Estimates, from a fitted model

Example 2.3. SrBi2S4 (No. 62) has an ML-estimated hardness of 1.4 GPa.

The ML-estimated Vickers hardness of Lu2Al2C3 is 9.8 GPa at ambient temperature.